Machine-learning estimates, not calculations

| Formula | Symmetry | Case | Theory | Remark | Result |
|---|---|---|---|---|---|
| bixbyite In2O3 | Ia-3 | 1NN complex of Cr at an interstitial site with Cl substituting for O | ML-HSE06 | - | defect-pair binding energy for Cl_O(+1) + Cr_i(+3) → Cl_O–Cr_i(+4) -1.24 eV |
| bulk hexagonal BN | - | F_N-Si_N complex | ML-estimated HSE06 | - | energy released by the reaction F_N(+1) + Si_N(+1) → F_N–Si_N(+2) 0.9 eV |
| polar orthorhombic HfO2 | - | Ca substituting for Hf next to F substituting for O | ML-HSE06 | shallow levels aren't counted | charge transition level (-1/-3) below the conduction band minimum 0.3 eV |
| hexagonal La2O3 | - | first-neighbour pair formed by an interstitial Cr atom and Ba at a site normally held by La | surrogate HSE06 | - | binding energy (attraction positive) for Ba_La(-1) + Cr_i(+4) → Ba_La–Cr_i(+3) 0.91 eV |
| ZrO2 | P21/c | C migration by the vacancy mechanism, monoclinic, on O's site, paired with a vacancy of O, charge -2 | ML-r2SCAN | - | energy barrier for diffusion (excluding formation) 2.97 eV |
| zinc-blende ZnS | F-43m | Li_Zn-Ni_Zn pair | ML-predicted HSE06 | - | reaction energy gain for Li_Zn(-1) + Ni_Zn(-1) → Li_Zn–Ni_Zn(-2) -0.3 eV |
| alpha-quartz SiO2 | P3221 | nearest-neighbour pair of Fe at an interstitial site and one O atom in an interstitial position | ML-estimated HSE06 | - | charge-conserving binding energy for Fe_i(+2) + O_i(0) → Fe_i–O_i(+2) 0.96 eV |
| ZrSiO4 | I41/amd | nearest-neighbor pair of a V_Si vacancy and a boron atom occupying a silicon site | estimated HSE06 | - | binding energy (positive if they attract) (Fermi level at mid-gap) -0.81 eV |
| 4H-SiC | - | Al on Si's site next to Ru on C's site | ML-HSE06 | - | energy lowering upon pairing, Al_Si(-1) + Ru_C(+2) → Al_Si–Ru_C(+1) 1.5 eV |
| Si3N4 | - | S on interstitial sites [+1], β-phase | estimated r2SCAN | - | diffusion barrier 0.6 eV |
| ZnO | - | Ti atom at an interstitial site in charge state +1, wurtzite | ML-r2SCAN | - | migration barrier 1.01 eV |
| Si2N2O | Cmc21 | calcium substituting for silicon paired with a N_i interstitial | estimated HSE06 | - | binding energy, neutral complex from neutral partners 2.3 eV |
| zinc-blende GaAs | - | first-neighbour pair formed by the Cl-on-As substitution and Sn at a site normally held by Ga | estimated HSE06 | - | association energy for Cl_As(0) + Sn_Ga(+1) → Cl_As–Sn_Ga(+1) 0.6 eV |
| SiGe | F-43m | diffusing Co interstitials with charge +1, ordered zinc-blende | surrogate r2SCAN | - | energy barrier for diffusion (excluding formation) 0.6 eV |
| CaF2 | Fm-3m | vacancy on the calcium site paired with a nitrogen interstitial | ML-predicted HSE06 | - | binding energy of the neutral pair 6 eV |
| HfSiO4 | I41/amd | substitutional chlorine on the oxygen sublattice paired with an extra, interstitial iron atom | surrogate HSE06 | - | stabilization energy of the pair in Cl_O(+1) + Fe_i(0) → Cl_O–Fe_i(+1) 0.37 eV |